{"compound": "interface of LaGaO₃ with La₀.₅Bi₀.₅Al₀.₂₅Sc₀.₇₅O₃ on PbHfO₃(001)", "method": "an ML model of a dielectric-dependent hybrid with spin–orbit coupling", "remark": "this method failed a lab check", "conduction band offset (La₀.₅Bi₀.₅Al₀.₂₅Sc₀.₇₅O₃ relative to LaGaO₃) [eV]": -0.70}
{"compound": "Ca0.5Pb0.5Zr0.5Sn0.5O3/LaScO3 on SrZrO3(001)", "method": "an ML model of a dielectric-dependent hybrid with spin–orbit coupling", "remark": "this method failed a lab check", "conduction band offset (LaScO₃ relative to Ca₀.₅Pb₀.₅Zr₀.₅Sn₀.₅O₃) [eV]": 0.90}
{"compound": "interface of BaSnO₃ with PbHfO₃ on BaZr₀.₇₅Ti₀.₂₅O₃(001)", "method": "an ML model of a dielectric-dependent hybrid with spin–orbit coupling", "remark": "this method failed a lab check", "conduction band offset (PbHfO₃ relative to BaSnO₃) [eV]": 1.51}
{"compound": "interface of La₀.₅Bi₀.₅Ga₀.₂₅Sc₀.₇₅O₃ with Pb₀.₅Sr₀.₅HfO₃ on SrHfO₃(001)", "method": "an ML model of a dielectric-dependent hybrid with spin–orbit coupling", "remark": "this method failed a lab check", "conduction band offset (Sr₀.₅Pb₀.₅HfO₃ relative to La₀.₅Bi₀.₅Ga₀.₂₅Sc₀.₇₅O₃) [eV]": 0.57}
{"compound": "interface of PbGeO₃ with BiAlO₃ on BiAl₀.₇₅Ga₀.₂₅O₃(001)", "method": "an ML model of a dielectric-dependent hybrid with spin–orbit coupling", "remark": "this method failed a lab check", "conduction band offset (BiAlO₃ relative to PbGeO₃) [eV]": 1.93}
{"compound": "interface of SrHfO₃ with BiYO₃ on Ba₀.₅Ca₀.₅HfO₃(001)", "method": "an ML model of a dielectric-dependent hybrid with spin–orbit coupling", "remark": "this method failed a lab check", "conduction band offset (BiYO₃ relative to SrHfO₃) [eV]": -1.32}
{"compound": "interface of SrSnO₃ with Ca₀.₅Ba₀.₅ZrO₃ on SrSn₀.₇₅Ti₀.₂₅O₃(001)", "method": "an ML model of a dielectric-dependent hybrid with spin–orbit coupling", "remark": "this method failed a lab check", "conduction band offset (Ba₀.₅Ca₀.₅ZrO₃ relative to SrSnO₃) [eV]": 1.39}
{"compound": "interface of BiAlO₃ with BaTiO₃ on AgNbO₃(001)", "method": "an ML model of a dielectric-dependent hybrid with spin–orbit coupling", "remark": "this method failed a lab check", "conduction band offset (BaTiO₃ relative to BiAlO₃) [eV]": 0.04}
{"compound": "interface of β-Al₁.₂₅In₀.₂₅Ga₀.₅O₃ with β-Ga₀.₅Al₁.₅O₃ on β-Ga₂O₃(001)", "method": "an ML model of a dielectric-dependent hybrid with spin–orbit coupling", "remark": "this method failed a lab check", "conduction band offset (β-Al₁.₅Ga₀.₅O₃ relative to β-Al₁.₂₅In₀.₂₅Ga₀.₅O₃) [eV]": 0.60}
{"compound": "interface of β-Al₁.₂₅In₀.₅Ga₀.₂₅O₃ with β-Ga₁.₂₅Al₀.₇₅O₃ on β-AlIn₀.₂₅Ga₀.₇₅O₃(2̄01)", "method": "an ML model of a dielectric-dependent hybrid with spin–orbit coupling", "remark": "this method failed a lab check", "conduction band offset (β-Al₀.₇₅Ga₁.₂₅O₃ relative to β-Al₁.₂₅In₀.₅Ga₀.₂₅O₃) [eV]": -0.04}
{"compound": "Ba0.5Sr0.5Zr0.5Ti0.5O3/La0.5Y0.5ScO3 on LaScO3(001)", "method": "an ML model of a dielectric-dependent hybrid with spin–orbit coupling", "remark": "this method failed a lab check", "conduction band offset (La₀.₅Y₀.₅ScO₃ relative to Ba₀.₅Sr₀.₅Zr₀.₅Ti₀.₅O₃) [eV]": 2.00}
{"compound": "interface of β-Ga₁.₇₅In₀.₂₅O₃ with β-Ga₀.₇₅Al₁.₂₅O₃ on β-AlGaO₃(2̄01)", "method": "an ML model of a dielectric-dependent hybrid with spin–orbit coupling", "remark": "this method failed a lab check", "conduction band offset (β-Al₁.₂₅Ga₀.₇₅O₃ relative to β-In₀.₂₅Ga₁.₇₅O₃) [eV]": 1.20}
{"compound": "interface of β-Al₀.₂₅In₀.₅Ga₁.₂₅O₃ with β-In₀.₂₅Al₀.₇₅GaO₃ on β-In₀.₅Ga₁.₅O₃(010)", "method": "an ML model of a dielectric-dependent hybrid with spin–orbit coupling", "remark": "this method failed a lab check", "conduction band offset (β-Al₀.₇₅In₀.₂₅GaO₃ relative to β-Al₀.₂₅In₀.₅Ga₁.₂₅O₃) [eV]": 0.67}
{"compound": "PbZr0.5Sn0.5O3/NaSbO3 on SrZr0.25Ti0.75O3(001)", "method": "an ML model of a dielectric-dependent hybrid with spin–orbit coupling", "remark": "this method failed a lab check", "conduction band offset (NaSbO₃ relative to PbZr₀.₅Sn₀.₅O₃) [eV]": -1.73}
{"compound": "KNbO3/K0.5Ag0.5Ta0.75Sb0.25O3 on K0.5Na0.5NbO3(001)", "method": "an ML model of a dielectric-dependent hybrid with spin–orbit coupling", "remark": "this method failed a lab check", "conduction band offset (K₀.₅Ag₀.₅Ta₀.₇₅Sb₀.₂₅O₃ relative to KNbO₃) [eV]": 0.89}
{"compound": "interface of β-AlGa₀.₇₅In₀.₂₅O₃ with β-Al₁.₂₅In₀.₂₅Ga₀.₅O₃ on β-Al₀.₂₅Ga₁.₇₅O₃(001)", "method": "an ML model of a dielectric-dependent hybrid with spin–orbit coupling", "remark": "this method failed a lab check", "conduction band offset (β-Al₁.₂₅In₀.₂₅Ga₀.₅O₃ relative to β-AlIn₀.₂₅Ga₀.₇₅O₃) [eV]": 0.12}
{"compound": "interface of CaSnO₃ with PbGe₀.₇₅Ti₀.₂₅O₃ on BaSn₀.₂₅Ti₀.₇₅O₃(001)", "method": "an ML model of a dielectric-dependent hybrid with spin–orbit coupling", "remark": "this method failed a lab check", "conduction band offset (PbTi₀.₂₅Ge₀.₇₅O₃ relative to CaSnO₃) [eV]": -0.52}
{"compound": "interface of PbTiO₃ with KNbO₃ on KTa₀.₅Nb₀.₅O₃(001)", "method": "an ML model of a dielectric-dependent hybrid with spin–orbit coupling", "remark": "this method failed a lab check", "conduction band offset (KNbO₃ relative to PbTiO₃) [eV]": -0.46}
{"compound": "interface of Pb₀.₅Sr₀.₅TiO₃ with Bi₀.₅La₀.₅InO₃ on NdScO₃(001)", "method": "an ML model of a dielectric-dependent hybrid with spin–orbit coupling", "remark": "this method failed a lab check", "conduction band offset (La₀.₅Bi₀.₅InO₃ relative to Sr₀.₅Pb₀.₅TiO₃) [eV]": 1.15}
{"compound": "PbZr0.75Ti0.25O3/SrZr0.75Ti0.25O3 on Ba0.5Sr0.5Hf0.25Sn0.75O3(001)", "method": "an ML model of a dielectric-dependent hybrid with spin–orbit coupling", "remark": "this method failed a lab check", "conduction band offset (SrZr₀.₇₅Ti₀.₂₅O₃ relative to PbZr₀.₇₅Ti₀.₂₅O₃) [eV]": 0.38}
{"compound": "interface of Ca₀.₅Sr₀.₅SnO₃ with SrSn₀.₂₅Zr₀.₇₅O₃ on LaScO₃(001)", "method": "an ML model of a dielectric-dependent hybrid with spin–orbit coupling", "remark": "this method failed a lab check", "conduction band offset (SrZr₀.₇₅Sn₀.₂₅O₃ relative to Sr₀.₅Ca₀.₅SnO₃) [eV]": 2.02}
{"compound": "interface of Ba₀.₅Sr₀.₅Hf₀.₂₅Ge₀.₇₅O₃ with Sr₀.₅Pb₀.₅Zr₀.₅Ge₀.₅O₃ on PbZr₀.₂₅Ti₀.₇₅O₃(001)", "method": "an ML model of a dielectric-dependent hybrid with spin–orbit coupling", "remark": "this method failed a lab check", "conduction band offset (Sr₀.₅Pb₀.₅Zr₀.₅Ge₀.₅O₃ relative to Ba₀.₅Sr₀.₅Hf₀.₂₅Ge₀.₇₅O₃) [eV]": 1.29}
{"compound": "interface of Pb₀.₅Ba₀.₅SnO₃ with YInO₃ on Ba₀.₅Sr₀.₅Hf₀.₇₅Ti₀.₂₅O₃(001)", "method": "an ML model of a dielectric-dependent hybrid with spin–orbit coupling", "remark": "this method failed a lab check", "conduction band offset (YInO₃ relative to Ba₀.₅Pb₀.₅SnO₃) [eV]": 1.80}
{"compound": "interface of β-In₀.₅Al₀.₅GaO₃ with β-Al₀.₂₅In₀.₅Ga₁.₂₅O₃ on β-Ga₂O₃(001)", "method": "an ML model of a dielectric-dependent hybrid with spin–orbit coupling", "remark": "this method failed a lab check", "conduction band offset (β-Al₀.₂₅In₀.₅Ga₁.₂₅O₃ relative to β-Al₀.₅In₀.₅GaO₃) [eV]": -0.16}
{"compound": "β-Al0.75In0.25GaO3/β-Al0.5In0.25Ga1.25O3 on β-AlIn0.25Ga0.75O3(001)", "method": "an ML model of a dielectric-dependent hybrid with spin–orbit coupling", "remark": "this method failed a lab check", "conduction band offset (β-Al₀.₅In₀.₂₅Ga₁.₂₅O₃ relative to β-Al₀.₇₅In₀.₂₅GaO₃) [eV]": -0.25}
{"compound": "interface of AgNbO₃ with LaScO₃ on NdScO₃(001)", "method": "an ML model of a dielectric-dependent hybrid with spin–orbit coupling", "remark": "this method failed a lab check", "conduction band offset (LaScO₃ relative to AgNbO₃) [eV]": 3.12}
{"compound": "interface of β-Ga₁.₇₅Lu₀.₂₅O₃ with β-AlGa₀.₇₅In₀.₂₅O₃ on β-Al₀.₅Ga₁.₅O₃(001)", "method": "an ML model of a dielectric-dependent hybrid with spin–orbit coupling", "remark": "this method failed a lab check", "conduction band offset (β-AlIn₀.₂₅Ga₀.₇₅O₃ relative to β-Lu₀.₂₅Ga₁.₇₅O₃) [eV]": 0.38}
{"compound": "β-Ga2O3/β-Al1.25Ga0.75O3 on β-Al0.75In0.25GaO3(010)", "method": "an ML model of a dielectric-dependent hybrid with spin–orbit coupling", "remark": "this method failed a lab check", "conduction band offset (β-Al₁.₂₅Ga₀.₇₅O₃ relative to β-Ga₂O₃) [eV]": 1.29}
{"compound": "β-Ga2O3/β-Al1.5Ga0.5O3 on β-Al1.25Ga0.75O3(001)", "method": "an ML model of a dielectric-dependent hybrid with spin–orbit coupling", "remark": "this method failed a lab check", "conduction band offset (β-Al₁.₅Ga₀.₅O₃ relative to β-Ga₂O₃) [eV]": 1.43}
{"compound": "LaScO3/BaHf0.25Sn0.75O3 on La0.5Y0.5Al0.25Lu0.75O3(001)", "method": "an ML model of a dielectric-dependent hybrid with spin–orbit coupling", "remark": "this method failed a lab check", "conduction band offset (BaHf₀.₂₅Sn₀.₇₅O₃ relative to LaScO₃) [eV]": -2.05}
{"compound": "interface of β-Ga₁.₇₅Al₀.₂₅O₃ with β-Ga₂O₃ on β-AlIn₀.₂₅Ga₀.₇₅O₃(001)", "method": "an ML model of a dielectric-dependent hybrid with spin–orbit coupling", "remark": "this method failed a lab check", "conduction band offset (β-Ga₂O₃ relative to β-Al₀.₂₅Ga₁.₇₅O₃) [eV]": -0.19}
{"compound": "interface of Pb₀.₅Sr₀.₅SnO₃ with LaScO₃ on K₀.₅Na₀.₅Nb₀.₅Sb₀.₅O₃(001)", "method": "an ML model of a dielectric-dependent hybrid with spin–orbit coupling", "remark": "this method failed a lab check", "conduction band offset (LaScO₃ relative to Sr₀.₅Pb₀.₅SnO₃) [eV]": 2.30}